Surrogate-model predictions

cubic YPt3(100) grown on cubic MgAl2O4(100) was studied in ML-predicted r²SCAN+rVV10 (remark: this method failed a lab check: work of separation), where its ideal work of separation (W_sep) equals 2.34 J m⁻².
hexagonal NiAs(10-10) grown on TiO2(100) [P42/mnm] was studied in ML-predicted r²SCAN+rVV10 (remark: this method failed a lab check: work of separation), where its ideal work of separation (W_sep) equals 0.32 J m⁻².
cubic Ir(111) grown on tetragonal Y2Ge2O7(001) was studied in ML-predicted r²SCAN+rVV10 (remark: this method failed a lab check: work of separation), where its ideal work of separation (W_sep) equals 1.19 J m⁻².
Within ML-predicted r²SCAN+rVV10, tetragonal LiOH(001) grown on orthorhombic FeP2(001) is found to have an ideal work of separation (W_sep) of 0.47 J m⁻².
Cu3Au-type PaIr3(110) grown on tetragonal TiAlN2(110) [rock salt (100)] was studied in ML-predicted r²SCAN+rVV10, where its ideal work of separation (W_sep) equals 3.02 J m⁻².
orthorhombic FeB(210) grown on rhombohedral NaInS2(10-14) was studied in ML-predicted r²SCAN+rVV10 (remark: this method failed a lab check: work of separation), where its ideal work of separation (W_sep) equals 0.94 J m⁻².
Within ML-predicted r²SCAN+rVV10, cubic ScPd3(100) grown on orthorhombic V2B3(010) is found to have an ideal work of separation (W_sep) of 3.93 J m⁻².
rhombohedral HgIn(01-12) grown on fcc Pt(111) was studied in ML-predicted r²SCAN+rVV10, where its ideal work of separation (W_sep) equals 2.94 J m⁻².
P4/mmm FePt(100) on Fm-3m ZrB12(110) was studied in ML-predicted r²SCAN+rVV10, where its ideal work of separation (W_sep) equals 4.48 J m⁻².
Within ML-predicted r²SCAN+rVV10, CsCl-type TbZn(100) grown on SiO2(001) [I-42d] (remark: this method failed a lab check: work of separation) is found to have an ideal work of separation (W_sep) of 3.39 J m⁻².
Within ML-predicted r²SCAN+rVV10, hexagonal Re(0001) grown on cubic GaAs(100) (remark: this method failed a lab check: work of separation) is found to have an ideal work of separation (W_sep) of 2.87 J m⁻².
Within ML-predicted r²SCAN+rVV10, cubic BAs(110) grown on SiO2(100) [P41212] is found to have an ideal work of separation (W_sep) of 2.27 J m⁻².
Within ML-predicted r²SCAN+rVV10, Fd-3m ZrMo2(100) on P63mc Ru7B3(0001) is found to have an ideal work of separation (W_sep) of 5.23 J m⁻².
cubic CdTe(100) grown on orthorhombic BaCeO3(010) was studied in ML-predicted r²SCAN+rVV10, where its ideal work of separation (W_sep) equals 0.85 J m⁻².
Within ML-predicted r²SCAN+rVV10, α-V3S(101) grown on tetragonal Mo5Si3(101) is found to have an ideal work of separation (W_sep) of 4.56 J m⁻².
Within ML-predicted r²SCAN+rVV10, hexagonal FeSn(10-10) grown on CaCu5-type ThIr5(11-21) is found to have an ideal work of separation (W_sep) of 3.8 J m⁻².
cubic ZrRh3(110) grown on MAX-phase Ti2GaN(0001) was studied in ML-predicted r²SCAN+rVV10, where its ideal work of separation (W_sep) equals 5.42 J m⁻².
cubic YPd3(100) grown on rock-salt KH(110) was studied in ML-predicted r²SCAN+rVV10 (remark: this method failed a lab check: work of separation), where its ideal work of separation (W_sep) equals 1.49 J m⁻².
cubic HoTl(110) grown on trigonal MgO2H2(0001) was studied in ML-predicted r²SCAN+rVV10 (remark: this method failed a lab check: work of separation), where its ideal work of separation (W_sep) equals 0.71 J m⁻².
Within ML-predicted r²SCAN+rVV10, Fm-3m LaBi(100) on Fm-3m Co2MnSi(110) is found to have an ideal work of separation (W_sep) of 1.87 J m⁻².
Within ML-predicted r²SCAN+rVV10, Pm-3m NdHg(100) on Fm-3m Li2Te(111) (remark: this method failed a lab check: work of separation) is found to have an ideal work of separation (W_sep) of 0.9 J m⁻².
antifluorite Ir2P(100) grown on hexagonal TaB2(0001) was studied in ML-predicted r²SCAN+rVV10, where its ideal work of separation (W_sep) equals 6.87 J m⁻².
Within ML-predicted r²SCAN+rVV10, η′-Cu6Sn5(100) grown on tetragonal CuInSe2(110) (remark: this method failed a lab check: work of separation) is found to have an ideal work of separation (W_sep) of 0.89 J m⁻².
Within ML-predicted r²SCAN+rVV10, cubic NaF(100) grown on half-Heusler YPtSb(100) is found to have an ideal work of separation (W_sep) of 0.51 J m⁻².
Within ML-predicted r²SCAN+rVV10, I4/mmm Y2BiO2(001) on Fd-3m SrPd2(100) is found to have an ideal work of separation (W_sep) of 2.33 J m⁻².
1:2 ordered perovskite Ba3MgNb2O9(0001) grown on hexagonal BN(0001) was studied in ML-predicted r²SCAN+rVV10, where its ideal work of separation (W_sep) equals 0.51 J m⁻².
Within ML-predicted r²SCAN+rVV10, Fm-3m ZrN(100) on P-3m1 Nd2O3(0001) (remark: this method failed a lab check: work of separation) is found to have an ideal work of separation (W_sep) of 1.63 J m⁻².
orthorhombic ZrSi(001) grown on L12 CuAu3(111) was studied in ML-predicted r²SCAN+rVV10, where its ideal work of separation (W_sep) equals 2.77 J m⁻².
Pm-3m YbHg(110) on Pnnm InS(010) was studied in ML-predicted r²SCAN+rVV10 (remark: this method failed a lab check: work of separation), where its ideal work of separation (W_sep) equals 1.86 J m⁻².
Within ML-predicted r²SCAN+rVV10, α2-Ti3Al(0001) grown on fcc Al(110) is found to have an ideal work of separation (W_sep) of 3.14 J m⁻².
Within ML-predicted r²SCAN+rVV10, an Al(001) coating on ZnWO4(010) (remark: this method failed a lab check: a work of adhesion's change between two substrates) is found to have a separation work of 1.08 J m⁻².
Within ML-predicted r²SCAN+rVV10, hexagonal CdSe(11-20) grown on trigonal GeO2(10-11) is found to have an ideal work of separation (W_sep) of 0.72 J m⁻².